Machine-learning estimates for real and hypothetical materials (not calculations):

With ML-r2SCAN meta-GGA, we obtain for Ba₅Ca₂O₈ (space group I4/mmm, no. 139) a predicted least direct gap slope with log volume of 1.2 eV.
With ML-r2SCAN meta-GGA, we obtain for Zn₂Cd₂Te₄S (space group Pmn2₁, no. 31) a predicted least direct gap slope with log volume of -2.3 eV.
Calculations on CuScS₄ (space group P2/m, no. 10) with ML-r2SCAN meta-GGA yield a predicted least direct gap slope with log volume of 0.7 eV.
With ML-r²SCAN+rVV10, we obtain for C4H12Cu2F4Cl2O4 (space group C2/c) a predicted least direct gap slope with log volume of 0.1 eV.
Calculations on MgV₂F₁₂ (space group R-3, no. 148) with ML-r²SCAN+U yield a predicted least direct gap slope with log volume of -0.2 eV.
With ML-r2SCAN meta-GGA, we obtain for CaY₂ZrO₆ (space group R3, no. 146) a predicted least direct gap slope with log volume of -1.8 eV.
With ML-r²SCAN+U, we obtain for double perovskite Ca₂CoWO₆ a predicted least direct gap slope with log volume of 3.2 eV.
Calculations on Ni₄V₂O₉ (space group P-3c1, no. 165) with ML-r²SCAN+U yield a predicted least direct gap slope with log volume of 1.1 eV.
Calculations on Co₂RhSiS₄ (space group Pc, no. 7) with ML-r2SCAN meta-GGA yield a predicted least direct gap slope with log volume of 1.0 eV.
With ML-r²SCAN+rVV10, we obtain for C12H12N10O10Te2Zn (space group P-1) a predicted least direct gap slope with log volume of 0.9 eV.
Calculations on Sb₃AsS₆ (space group Pmc2₁, no. 26) with ML-r²SCAN+rVV10 yield a predicted least direct gap slope with log volume of 0.3 eV.
Calculations on NaCuC2 (space group P42/mmc) with ML-r2SCAN meta-GGA yield a predicted least direct gap slope with log volume of 2.9 eV.
Calculations on CdPO₃F (space group P-1, no. 2) with ML-r2SCAN meta-GGA yield a predicted least direct gap slope with log volume of -2.8 eV.
With ML-r²SCAN+rVV10, we obtain for Sr₂CdSbAs (space group Cmc2₁, no. 36) a predicted least direct gap slope with log volume of -1.8 eV.
Calculations on SrAsF₅ (space group Pbcm, no. 57) with ML-r2SCAN meta-GGA yield a predicted least direct gap slope with log volume of -0.9 eV.
With ML-r2SCAN meta-GGA, we obtain for FeGe₄P₄ (space group P1, no. 1) a predicted least direct gap slope with log volume of -2.5 eV.